Q: What does ML-RPBE give for the (100) face of tetragonal TaAlV$_2$Pt$_{11}$ in I-4m2?
A: The γ$_{surf}$ is 1.77 J/m2.